The following values are all machine-learning estimates of the named functional's results, rather than calculations or measurements. Some random noise has been added.

Turning to Ru (0001) on C-ended W2C (110) (ζ-Fe2N type) with a sheet density of 1.3e15 oxygen atoms per cm² where the two meet (remark: this method has passed no lab check, and failed one on pairs that react), the ML-r2SCAN+rVV10 relaxed separation work amounts to 1.9 J/m².
The short answer is that the ML-r2SCAN interfacial work of separation (both surfaces relaxed, impurity retained by the one that binds it more strongly) for Cd (0001) in contact with HfC (001) (rock salt type) across an interface containing carbon at an areal density of 13.1 nm^-2 (remark: not checked against measurements) is 0.91 J/m².
Q: What is the ML-r2SCAN work of adhesion (energy per area to part the interface into relaxed surfaces, leaving the impurity where the energy is lower) for TaN (10-11) (ε-TaN structure) covered first with nitrogen at 12.6 atoms per nm² and then with Os (0001) (remark: not checked against measurements)? A: 1.6 J/m².
In the ML-r2SCAN+rVV10 description of the Be (0001)/B-ended TaB2 (0001) (aluminium diboride type) boundary decorated with hydrogen at an areal density of 6.9 nm^-2 (remark: this method has passed no lab check, and failed one on pairs that react), the impurity-modified work of separation is 0.99 J/m².
Next is the Cu (111)/LaGaO3 (100) (orthorhombic perovskite type) stack with magnesium impurities at 4.7e14 cm⁻² between the layers (remark: not checked against measurements), where ML-r2SCAN puts the relaxed separation work at 1.26 J/m².
In ML-r2SCAN+rVV10, the relaxed adhesion energy (work per area to split the interface, minimized over which surface keeps the impurity) associated with Mo2B (101) (CuAl2 type) coated with Sn (100), with sulfur at 0.67 monolayer coverage at the boundary (remark: this method has passed no lab check, and failed one on pairs that react) is about 0.5 J/m².
The relaxed separation work (lower of the values for leaving the impurity on the film or on the substrate) obtained with ML-r2SCAN for the NiAl (110)/MoSi2 (001) (molybdenum disilicide type) interface with a sheet density of 1.1e15 nitrogen atoms per cm² (remark: not checked against measurements) is 2.50 J/m².
For CuAu (101)/TaC (001) (rock salt type) with a sheet density of 3.8e14 phosphorus atoms per cm² between film and substrate (remark: not checked against measurements), we find the ML-r2SCAN separation energy per unit area (after relaxation, impurity kept on the side that minimizes the energy) to be 1.0 J/m².
For In (101) bonded to TiSi-ended Ti5Si3 (0001) (Mn5Si3 type) with oxygen impurities at 1.4e15 cm⁻² in between (remark: this method has passed no lab check, and failed one on pairs that react), the relaxed work of separation (cost per unit area of detaching the film, with the impurity on the more favourable face) at the ML-r2SCAN+rVV10 level of theory is about 0.7 J/m².
We report the ML-r2SCAN relaxed interfacial work of separation for the Fe (110)/Co-ended CoSi (111) (FeSi type) boundary decorated with 9.0 carbon atoms per square nanometre (remark: not checked against measurements) as about 2.9 J/m².
[ML-r2SCAN+rVV10] The relaxed adhesion energy (work per area to split the interface, minimized over which surface keeps the impurity) for Ta-ended Ta2N (0001) (ε-Fe2N type) covered first with aluminum at 5.2 atoms per nm² and then with Au (111) (remark: this method has passed no lab check, and failed one on pairs that react) is 3.5 J/m².
Entry for the Al (111)/TiSi2 (010) (C49 structure) stack with an amount of carbon equivalent to 0.83 ML between the layers (remark: not checked against measurements): ML-r2SCAN interfacial work of separation (both surfaces relaxed, impurity retained by the one that binds it more strongly) = 1.33 J/m².
With ML-r2SCAN+rVV10, the relaxed film-substrate work of separation for a layer of TiN (001) on a substrate of Al-ended Ti2AlC (0001) (211 MAX type) with 6.2 atoms of boron per square nanometre sandwiched between them (remark: this method has passed no lab check, and failed one on pairs that react) is 1.7 J/m².
The ML-r2SCAN+rVV10 number for the work of separation (relaxed separated slabs minus the joined interface, per unit area, with the impurity on its preferred side) of the Cu (111)-on-Nb2C (01-11) (anti-CdI2 type) interface carrying 1/2 ML of sulfur (remark: this method has passed no lab check, and failed one on pairs that react) is about 1.7 J/m².
